Estimated by a model fitted to DFT

Formula & Space group & Case & Theory & Remark & Result \\
\hline
4H-SiC & - & K on C's site next to Te on Si's site & surrogate HSE06 & - & binding energy, neutral complex from neutral partners 4.11 eV \\
wurtzite GaN & P63mc & Si substituting for Ga paired with the Be_i defect at nearest-neighbour distance & ML-estimated HSE06 & shallow levels aren't counted & transition level above valence band (+3/+1) 2.81 eV \\
hexagonal La2O3 & - & one Mg atom in place of a host La atom immediately neighbouring an interstitial Ni atom & ML-predicted HSE06 & shallow levels aren't counted & (0/-1) level measured from the valence band maximum 3.13 eV \\
Si2N2O & Cmc21 & vacancy-mediated C diffusion, orthorhombic, on N's site, paired with a vacancy of N, charge -2 & ML-r2SCAN & - & migration energy 4.54 eV \\
bixbyite In2O3 & - & Hf_In-W_In pair & ML-predicted HSE06 & shallow levels aren't counted & +4/+3 level, VBM-referenced 2.22 eV \\
tetragonal SrTiO3 & I4/mcm & single Cd atom replacing Ti immediately neighbouring the N_O substitutional defect & ML-predicted HSE06 & shallow levels aren't counted & ε(+5/+3) − E_V 0.79 eV \\
polar orthorhombic HfO2 & - & W on Hf's site next to Zr on Hf's site & surrogate HSE06 & - & energy lowering upon pairing, W_Hf(0) + Zr_Hf(0) → W_Hf–Zr_Hf(0) 0 eV \\
monoclinic ZrO2 & P21/c & Ga_Zr-W_Zr pair & estimated HSE06 & shallow levels aren't counted & (0/-1) level measured from the valence band maximum 3.77 eV \\
wurtzite AlN & - & O_N-O_i pair & ML-predicted HSE06 & - & binding energy for all-neutral constituents 3.3 eV \\
wurtzite ZnO & - & B_Zn-Zr_Zn pair & ML-HSE06 & - & binding energy (positive if they attract) (B_Zn(+1) + Zr_Zn(+2) → B_Zn–Zr_Zn(+3)) -0.61 eV \\
silicon & - & complex of a Co_i interstitial and a Na_i interstitial & estimated HSE06 & shallow levels aren't counted & +1/0 ionization level above the VBM 1.02 eV \\
InGaZnO4 & P2/m & Al_In substitution next to a fluorine atom at an interstitial site, an ordered alloy & estimated HSE06 & - & association energy for Al_In(0) + F_i(0) → Al_In–F_i(0) 0.46 eV \\
germanium & - & first-neighbour pair formed by O at an interstitial site and an interstitial Cl atom & ML-predicted HSE06 & - & E_B (neutral) 0.51 eV \\
HfZrO4 & Pc & nearest-neighbour configuration of As on the O sublattice and Ge occupying one Hf site, an ordered alloy & surrogate HSE06 & shallow levels aren't counted & +5/+3 ionization level above the VBM 1.79 eV \\
YF3 & - & Sc(i) with charge +3, orthorhombic & estimated r2SCAN & - & migration energy 2 eV \\
zinc-blende SiGe & - & extra F atom between lattice sites as a nearest neighbour of the Cr-on-Si substitution, an ordered alloy & ML-predicted HSE06 & - & binding energy associated with Cr_Si(0) + F_i(+1) → Cr_Si–F_i(+1) 0.49 eV \\